Machine-learning estimates, not calculations

Task: estimate the estimated HSE06 result for Ge on the Ga sublattice immediately neighbouring Cl at an interstitial site in β-Ga2O3.
Answer: energy gain upon Ge_Ga(+1) + Cl_i(+1) → Ge_Ga–Cl_i(+2) -0.46 eV

Task: estimate the ML-predicted HSE06 result for the As-on-C substitution and Te at a site normally held by Si side by side in 4H-SiC.
Answer: Fermi-level-dependent binding energy at the valence band's top -1.24 eV

Q: What does estimated HSE06 give for Bi on Ge's site next to Cl on Ge's site in diamond-cubic Ge [Fd-3m] (remark: shallow levels aren't counted)?
A: The +1/0 thermodynamic level below the CBM is 0.3 eV.

Task: estimate the surrogate HSE06 result for an extra Cr atom between lattice sites adjacent to Ge occupying one Al site in α-Al2O3 (remark: shallow levels aren't counted).
Answer: -1/-2 level relative to the VBM 7.41 eV

Q: What does ML-estimated HSE06 give for B on Si's site next to interstitial Si in α-quartz SiO2 [P3221]?
A: The binding energy of the complex formed via B_Si(-1) + Si_i(+2) → B_Si–Si_i(+1) is 4.31 eV.

Q: What does ML-estimated HSE06 give for a complex of Hf replacing a Mo atom and a H interstitial in 2H-MoS2?
A: The binding energy, neutral complex from neutral partners is 1.56 eV.

Q: What does ML-estimated HSE06 give for Ga on Si's site next to interstitial O in β-Si3N4?
A: The binding energy of the pair in charge state 0 is 0.49 eV.

Q: What does surrogate HSE06 give for the 1NN complex of substitutional Zn on the Sn site with Se on the O sublattice in tetragonal rutile SnO2?
A: The binding energy associated with Se_O(0) + Zn_Sn(0) → Se_O–Zn_Sn(0) is 2.7 eV.

Q: What does estimated HSE06 give for migration of interstitial Mo in Cu2O [Pn-3m] (cuprite, charge 0)?
A: The long-range migration barrier is 0.89 eV.

Task: estimate the ML-estimated HSE06 result for a nearest-neighbor pair of W on the Zr site and Re at a Hf site in HfZrO4 [Pc] (an ordered alloy).
Answer: binding energy with pair and constituents neutral 0.3 eV

Task: estimate the estimated HSE06 result for Ba on C's site next to Ge on C's site in diamond (remark: shallow levels aren't counted).
Answer: transition level for +1/0 relative to the VBM 1.12 eV

Q: What does surrogate HSE06 give for a complex of Ga at an In site and substitutional N on the P sublattice in zinc-blende InP?
A: The complex binding energy with E_F at the conduction band's bottom is -0.11 eV.

Task: estimate the surrogate r2SCAN result for vacancy-assisted Cl on Zr sites (with V_Zr) in rock-salt ZrN.
Answer: activation energy for migration 3.43 eV

Task: estimate the ML-HSE06 result for Hf on interstitial sites in charge state +2 in CdTe (zinc-blende).
Answer: migration energy 1.27 eV

Q: What does estimated HSE06 give for a complex of substitutional phosphorus on the oxygen sublattice and the oxygen vacancy in hexagonal La2O3 (remark: shallow levels aren't counted)?
A: The ε(+7/+5) above the valence band maximum is 1.84 eV.

Q: What does surrogate HSE06 give for Fe on Ga's site next to Sr on Ga's site in wurtzite GaN?
A: The complex binding energy with E_F at the valence band's top is 0.4 eV.

Q: What does ML-estimated HSE06 give for the Al_Ge-Si_Ge complex in quartz-type GeO2 (remark: shallow levels aren't counted)?
A: The transition level above valence band (0/-1) is 1.65 eV.

Task: estimate the ML-predicted HSE06 result for diffusing Sn interstitials with charge +4 in ZrO2 (tetragonal).
Answer: hopping barrier for long-range diffusion 2.26 eV

Q: What does ML-estimated HSE06 give for the W_Hf-Cu_i pair in monoclinic HfO2?
A: The binding energy (positive if they attract) (between neutral defects) is 0.96 eV.

Task: estimate the ML-HSE06 result for a nearest-neighbor pair of a Na atom at an interstitial site and Mn substituting for Al in wurtzite AlN [P63mc].
Answer: binding energy (positive if they attract) (Mn_Al(+1) + Na_i(+1) → Mn_Al–Na_i(+2)) -0.31 eV

Task: estimate the estimated HSE06 result for Si substituting for O immediately neighbouring Mg on the Be sublattice in wurtzite BeO (remark: shallow levels aren't counted).
Answer: thermodynamic charge transition level (+2/+1) from the valence band 3.28 eV

Q: What does surrogate HSE06 give for W on Sc's site next to a vacancy of O in bixbyite Sc2O3?
A: The binding energy of the -3 complex is 1.91 eV.

Task: estimate the surrogate HSE06 result for a single Sc atom replacing Si immediately neighbouring B substituting for Zr in zircon, ZrSiO4.
Answer: complex binding energy for total charge -1 1.2 eV

Task: estimate the ML-HSE06 result for the nearest-neighbour configuration of a single Si vacancy and the Ge-on-Si substitution in orthorhombic Si2N2O (remark: shallow levels aren't counted).
Answer: transition level for -2/-3 relative to the VBM 3.89 eV